Machine-learning estimates:

ML-HSE06 + SOC run on MgS/AlP interface on a (001) GaSb substrate (remark: this method failed a lab check) finished: valence band offset ΔEv (positive if lower in AlP) = -1.68 eV
an ML model of the study of adsorption in HSE06+D4 (starting from r2SCAN+rVV10's structures) run on HfPt6InGa6 (space group R-3m), (11-20) surface finished: energy change on carbon adsorption using the HSE06 hybrid functional with Grimme's D4 dispersion = 3.25 eV
ML-r2SCAN run on tetragonal HfN9Ti5W (space group P-4m2) finished: K0 = 267 GPa
ML-RPBE run on triclinic Ag2Au2Pd (space group P-1), (0 1 -1) surface plane finished: adsorption energy of atomic sulfur at the GGA-RPBE level = -0.42 eV